Surrogate-model predictions

- fluorite CeO2, Fe_Ce-K_i pair: ML-HSE06 (remark: shallow levels aren't counted) thermodynamic charge transition level (+1/0) from the valence band 1.45 eV
- diamond cubic Si (Fd-3m), Ge_Si-O_Si pair: estimated HSE06 (remark: shallow levels aren't counted) transition level for +2/+1 relative to the VBM 0.15 eV
- wurtzite AlN (P63mc), single I atom replacing N as a nearest neighbour of the Al vacancy: ML-predicted HSE06 (remark: shallow levels aren't counted) +2/+1 thermodynamic level (from VBM) 1.01 eV
- quartz-type GeO2, nearest-neighbour configuration of S occupying one O site and the K interstitial: surrogate HSE06 (remark: shallow levels aren't counted) +3/+2 ionization level above the VBM 0.78 eV
- bixbyite In2O3 (Ia-3), C on O's site next to interstitial vanadium (V, which isn't a vacancy): ML-HSE (remark: shallow levels aren't counted) transition level (+3/+1) above Ev 2.03 eV
- monoclinic HfO2, Be on Hf's site next to interstitial O: estimated HSE06 (remark: shallow levels aren't counted) transition level for +1/0 relative to the VBM 1.02 eV
- orthorhombic Si2N2O, nearest-neighbour pair of P at a site normally held by Si and the Li interstitial: estimated HSE06 (remark: shallow levels aren't counted) E(+2/0) − E_VBM 3.31 eV
- zinc-blende GaAs, 1NN complex of the Si_As substitutional defect with one N atom in an interstitial position: ML-HSE06 (remark: shallow levels aren't counted) E(-1/-2) − E_VBM 1.22 eV
- hafnon (HfSiO4), Na_i defect in the first coordination shell of Y occupying one Si site: ML-HSE06 (remark: shallow levels aren't counted) energy of the +1/0 transition above the valence band top 0.84 eV
- alpha-Al2O3 (R-3c), Sn substituting for Al beside substitutional La on the Al sublattice: estimated HSE06 (remark: shallow levels aren't counted) thermodynamic +3/+2 level above the valence band 0.03 eV
- 4H-SiC (P63mc), complex of P on the C site and interstitial Li: ML-predicted HSE06 (remark: shallow levels aren't counted) transition level above valence band (+2/0) 2.51 eV
- β-Ga2O3, first-neighbour pair formed by Li substituting for Ga and a single Ga interstitial: ML-predicted HSE06 (remark: shallow levels aren't counted) ε(+2/+1) − E_V 0.72 eV
- diamond-cubic Ge (Fd-3m), sulfur on the germanium site next to a beryllium interstitial: estimated HSE06 (remark: shallow levels aren't counted) ε(+2/0) above the valence band maximum 0.35 eV
- bulk 2H-MoS2, Cl_S-F_S pair: ML-estimated HSE06 (remark: shallow levels aren't counted) E(0/-1) − E_VBM 1.39 eV
- hexagonal BN, Cu_i interstitial beside scandium in place of one boron atom: estimated HSE06 (remark: shallow levels aren't counted) ε(+2/+1) above the valence band maximum 0.71 eV
- tungstenite (WS2) (P63/mmc), N atom occupying a S site beside substitutional F on the S sublattice: ML-HSE06 (remark: shallow levels aren't counted) 0/-1 level, VBM-referenced 1.26 eV